Learned estimates of DFT results for materials that may not exist (not calculations):

When Fm-3m NiSi2(111) on Pmc21 InGaN2(100) [wurtzite (11-20)] is calculated with ML-r²SCAN+rVV10 with HSE06 band edges (remark: this method failed a lab check), the n-type Schottky barrier height is -0.25 eV.

When InBiCs₂Te₄ (space group #166) is calculated with ML-r²SCAN+rVV10, the heat of formation is -0.77 eV atom⁻¹.

We ran ML-r2SCAN on BaRuO5 (space group R-3c) (remark: without LO-TO splitting) and found that its highest-frequency Γ mode without LO–TO splitting is 865 cm-1.

We ran ML-r²SCAN with HSE06 band edges on a Mn_Al center in Al₂GeO₄F₂ (space group #62) (in the growth that favours it most) (remark: further charges may be stable) and found that its defect formation energy at mid-gap is 0.45 eV.

We ran ML-r²SCAN+rVV10 on Cr(110) on TaSi2(10−11) (C40 structure) (remark: this method failed a lab check) and found that its separation work is 3.93 J/m^2.

When the interface of Sr₀.₅Pb₀.₅SnO₃ with CaHfO₃ grown on LaScO₃(001) is calculated with an ML model of a dielectric-dependent hybrid + SOC (remark: this method failed a lab check), the valence-band offset (Sr₀.₅Pb₀.₅SnO₃ minus CaHfO₃) is 0.86 eV.

When orthorhombic As₂SO₆(001)/cubic PbS(111) is calculated with ML-r²SCAN+rVV10 with HSE06 band edges, the valence-band offset (As₂SO₆ minus PbS) is -3.81 eV.

When RbSb₂O₈P (space group #15) is calculated with ML-HSE06, the estimated bandgap energy is 4.34 eV.

We ran ML-r2SCAN on YRh2 on AlP(001) and found that its specific interfacial energy is 0.24 J/m^2.

When GaCu₂NiY (space group #44) is calculated with ML-r2SCAN, the heat of formation is -0.34 eV atom⁻¹.

We ran ML-r²SCAN+rVV10 on Tl₂U₃BaRb₂S₁₀ (space group #45) and found that its heat of formation is -1.57 eV atom⁻¹.

We ran ML-PBEsol on YSr₄Se₅ (space group #139) and found that its shear modulus G is 32.6 GPa.

We ran ML-r²SCAN+rVV10 on Cs2Cu2ZrS4 (space group C222) and found that its effective hole mass is 2.12 m_0.

When a N_S center in At₃AsS₄ (space group #15) is calculated with ML-r²SCAN with HSE06 band edges (remark: further charges may be stable), the transition level ε(1−/0) measured from the VBM is 0.40 eV.

We ran ML-r²SCAN+rVV10 on ZrS₂ monolayer in contact with NiAl(110) and found that its unrelaxed work of separation W_sep is 0.89 J/m^2.

We ran ML-r2SCAN on (NH₄)₂Pb₂O₄·H₂O (space group #18) and found that its shear modulus G is 13.7 GPa.